A fitted model's guesses for known or invented materials (not calculations):

According to ML-r2SCAN, Li<sub>2</sub>F(01-12) (#164) has a work function of 2.38 eV.

At the ML-r2SCAN level, KOsBeH<sub>7</sub> (#42) shows an electron effective mass of 1.02 m_e.

At the ML-r2SCAN level, the V<sub>3</sub>Si/c-BN(001) interface shows an interface energy of 3.42 J/m².

At the ML model of a dielectric-dependent hybrid with spin–orbit coupling level, Ca<sub>0.5</sub>Pb<sub>0.5</sub>Zr<sub>0.25</sub>Hf<sub>0.75</sub>O<sub>3</sub>/La<sub>0.5</sub>Bi<sub>0.5</sub>Sc<sub>0.5</sub>Lu<sub>0.5</sub>O<sub>3</sub> on YScO<sub>3</sub>(001) (remark: this method failed a lab check) shows an electron barrier from the first layer into the second of -0.69 eV.

According to ML-r2SCAN, Nb2O5 (C2/c) has an electron effective mass of 1.66 m_e.

At the ML-r2SCAN level, Sc<sub>4</sub>Hf<sub>2</sub>Si<sub>3</sub>C<sub>3</sub> (#15) shows a formation energy of -0.79 eV/atom.

According to ML-r²SCAN+rVV10 with HSE06 band edges, orthorhombic ScAlO<sub>3</sub>(100) contacted by cubic RuAl(100) (remark: this method failed a lab check) has an electron barrier of 2.60 eV.

According to ML-r2SCAN, Ca<sub>2</sub>CuIn<sub>8</sub> (#188) has a plasma frequency of 5.14 eV.

At the ML-HSE06 level, the (001) surface of Al4AsP3 (Amm2) (from the bulk band edges) shows an ionization potential of 5.85 eV.

According to ML-r²SCAN with HSE06's shift, amorphous Ti65Mg35 oxide (remark: a learned potential made the glass; this method failed a lab check) has an estimated Tauc gap of 4.21 eV.

At the ML-RPBE level, GdCoCu(0 0 1) (#74) shows an adsorption energy of CO by RPBE of -2.14 eV.

At the ML-HSE06 level, Er<sub>3</sub>GaS<sub>6</sub>(1 0 1) (#58) (from the bulk band edges) (remark: 4f levels left out) shows an ionization potential of 6.60 eV.

At the ML-r²SCAN+rVV10 level, Ni(111) deposited on HfN(001) (remark: this method failed a lab check) shows a work of separation of 3.69 J/m².

At the ML-r2SCAN level, melt-quenched amorphous Hf<sub>0.51</sub>La<sub>0.46</sub>Ti<sub>0.03</sub>O<sub>1.77</sub> (remark: a learned potential made the glass) shows a static dielectric constant of 22.2.

According to ML-r2SCAN, Y<sub>7</sub>ZrZn<sub>2</sub>Si<sub>3</sub>Pt<sub>3</sub> (#156) has a plasma frequency of 2.10 eV.

At the ML-r2SCAN level, KRbSc<sub>2</sub>S<sub>4</sub> (#15) shows a formation energy of -1.99 eV/atom.